Surrogate-model predictions

estimated r2SCAN+rVV10 run on HfN(100) on In(110) finished: work of separation W_sep = 1.39 J m-2